# Estimates from a network trained on simulations for possibly hypothetical materials (not calculations)

Calculations on CuSbTeSe [P3m1] with ML-HSE yield an estimated bandgap of 0.92 eV.

With an ML model of an optimally tuned hybrid with spin-orbit coupling, we obtain for Cs6BPtO5 [P21/m] an estimated bandgap of 2.36 eV.

Calculations on P4O7S [P21/c] with ML-HSE06+D3 yield an estimated bandgap of 5.35 eV.

Calculations on F8H14N4O4Cr2Cd [C2/c] with ML-HSE yield an estimated bandgap of 4.32 eV.

Calculations on La3Sc6Al16ZnAu3 [P-3m1] with ML-HSE yield an estimated bandgap of 0.00 eV.

Calculations on Na4YAsAu2S8 [P21] with ML-HSE yield an estimated bandgap of 2.48 eV.

Calculations on SrCuTeSeO4 [P3m1] with ML-HSE yield an estimated bandgap of 2.13 eV.

Calculations on BiGa2O2(AsO4) [R3] with ML-HSE yield an estimated bandgap of 4.29 eV.

With ML-HSE, we obtain for Li10InGa7C14N30 [Pbcn] an estimated bandgap of 4.29 eV.

Calculations on Ge2Bi2B2SO9 [P63] with ML-HSE yield an estimated bandgap of 4.32 eV.

With ML-HSE, we obtain for Ag2Co2Ni7 [I41/amd] an estimated bandgap of 0.00 eV.

Calculations on Ca4Mn3SbO12 [P-1] with ML-HSE yield an estimated bandgap of 0.09 eV.

Calculations on K2Ba4Si2Bi4Se15 [P-3] with ML-HSE yield an estimated bandgap of 1.88 eV.

Calculations on CaCd7Se2S6 [Cc] with ML-GW (G0W0@r²SCAN) yield an estimated bandgap of 2.58 eV.

With ML-HSE, we obtain for MgCu8GeF20 [Cm] an estimated bandgap of 2.21 eV.

Calculations on HgHfTa2O8 [P2] with ML-HSE yield an estimated bandgap of 4.51 eV.

Calculations on SrRh5Si3 [Cmcm] with ML-HSE yield an estimated bandgap of 0.00 eV.

With ML-HSE, we obtain for C5H11F4N2P [P-1] an estimated bandgap of 5.95 eV.

Calculations on silver bismuth ditelluride [I-42d] with ML-DD-RSH-CAM with spin-orbit coupling yield an estimated bandgap of 0.68 eV.

Calculations on RbYZrON2 [R3m] with ML-evGW0 yield an estimated bandgap of 3.26 eV.

With an ML model of an optimally tuned hybrid, we obtain for KAl(SeO4)2 [P-3m1] an estimated bandgap of 7.86 eV.

Calculations on CaLaAuTe3 [Cmcm] with ML-evGW0 yield an estimated bandgap of 1.76 eV.

With ML-HSE, we obtain for V5Rh6Ga [P42/nbc] an estimated bandgap of 0.00 eV.

With ML-DD-RSH-CAM with spin-orbit coupling, we obtain for Mg2VO4Cl [Pbcm] an estimated bandgap of 6.83 eV.

With ML-DD-RSH-CAM with spin-orbit coupling, we obtain for La2Ti3In2O12 [Pc] an estimated bandgap of 5.22 eV.

Calculations on GaTiSbO6 [P321] with ML-HSE yield an estimated bandgap of 4.15 eV.

Calculations on tricalcium uranate [R-3] with ML-HSE yield an estimated bandgap of 4.21 eV.

With ML-HSE, we obtain for CaGe4Se5 [P1] an estimated bandgap of 1.15 eV.

With ML-HSE, we obtain for LiMg2ScS4 [P2/m] an estimated bandgap of 2.59 eV.

With ML-HSE, we obtain for Lu2Ga3O6N [P63mc] an estimated bandgap of 3.66 eV.

With ML-HSE, we obtain for NiGeF6 [P-31c] an estimated bandgap of 6.26 eV.

Calculations on HfAl2SnP4 [I-4] with ML-HSE yield an estimated bandgap of 0.41 eV.